Estimates only: a machine-learned model predicted what each named method would give, and no value below is a calculation or measurement. Some random noise has been added.

ML-r2SCAN+rVV10 | a layer of CuZn (110) on a substrate of CoSi2 (111) (fluorite structure) with fluorine impurities at 2.0e14 cm⁻² sandwiched between them (remark: this method has passed no lab check, and failed one on pairs that react) | relaxed separation energy per unit area | about 1.8 J/m²
For a system consisting of a defect pair of Zr-site Ta and Pt in an interstitial position in monoclinic ZrO$_{2}$, the ML-HSE06 binding energy (positive if they attract) (between neutral defects) is 0.2 eV.
If you need the segregation energy (final minus initial energy as the dopant leaves the semiconductor interior for the best interface site) for the PtIn2 (relaxed from COD 9009697)/Ge (110) interface with nitrogen substituting for Ge (remark: an idealized interface), ML-r2SCAN gives about -2.37 eV.
Note that the ML-HSE06 pair binding energy for neutral defects (isolated defects minus complex) for the Al_Si-Cr_Si associate in zinc blende SiGe (chemically ordered alloy) is 0.6 eV.
The ML-HSE06 result for the complex binding energy (positive means attraction) for neutral pair from neutral constituents of an interstitial vanadium atom next to a P-for-O substitution in wurtzite BeO (P6_3mc, hexagonal) is 7.08 eV.
The predicted E_bind for neutral pair from neutral constituents (positive = bound) for a defect pair of a Ta dopant on an Al site and Zr in an interstitial position in alpha-aluminum(III) oxide, using ML-HSE06, is 1.5 eV.
The ML-HSE06 prediction for the complex binding energy (neutral defects, isolated defects minus complex) of the Au–Na complex (Au_i–Na_i) in sinoite (disilicon dinitride oxide) is 3.32 eV.
The ML-r2SCAN functional places the relaxed separation energy per unit area for the In (101)/Mo2C (111) (ζ-Fe2N structure) interface after the addition of manganese at a dose of 6.1e14 cm^-2 (remark: not checked against measurements) at 2.8 J/m².
For a system consisting of fluorine at an interstitial site at an interface site in the CaGe2 (CaSi2 type)/Si (111) stack (remark: an idealized interface), the ML-r2SCAN segregation energy per atom (most stable interface position minus a position inside the semiconductor) is -2.85 eV.
Density functional theory with ML-r2SCAN+rVV10 puts the interfacial work of separation (both surfaces relaxed, impurity retained by the one that binds it more strongly) for an interface holding carbon at 9.9 atoms per nm² between Ce (001) and TaSi2 (10-11) (C40 structure) (remark: this method has passed no lab check, and failed one on pairs that react) at about 2.6 J/m².
Within the ML-HSE06 approximation, the interstitial-to-cluster binding energy for the scandium interstitial attached to a monovacancy with three Be substituted in its first shell in elemental silicon (Si) (remark: all defects neutral) takes the value about 3.2 eV.
In this work, the binding energy of the complex (neutral defects, positive means attraction) for the Ag(i)-Be(Zn) complex in cubic ZnS at the ML-HSE06 level is about 0.9 eV.
For Ga2O3 (100) (β-gallia structure) covered first with nitrogen at 5.7 atoms per nm² and then with Sn (100) (remark: this method failed a lab check: a work of adhesion's change between two substrates), the ML-r2SCAN+rVV10 film-substrate work of separation (including relaxation, with the impurity remaining on the surface where it is more stable) is 0.49 J/m².
For the defect-defect binding energy for an adsorbed aluminum atom taken up by an empty Se lattice site in WSe2 monolayer (remark: all defects neutral), the ML-HSE06 value is 2.8 eV.
The ML-r2SCAN prediction for the relaxed work of separation (impurity left on the energetically preferred surface) of Au (111) on B-terminated NbB2 (0001) (aluminium diboride structure) with sulfur at 0.46 monolayer coverage between them (remark: not checked against measurements) is 0.30 J/m².
What does ML-HSE06 give for the E$_{bind}$ (neutral pair from neutral constituents, isolated defects minus complex) of the Nb$_{\mathrm{i}}$-Co$_{\mathrm{i}}$ associate in Si-I? 1.4 eV.
Our ML-r2SCAN estimate of the dopant segregation energy for a single tellurium atom replacing Si where PtZn meets Si (001) (remark: an idealized interface) is about -2.0 eV.
This section concerns the C_i defect at the interface between Er (hcp) and Si (111) (remark: an idealized interface), whose dopant segregation energy (best interface site relative to the semiconductor interior, negative if the interface is preferred) in ML-r2SCAN is -3.7 eV.
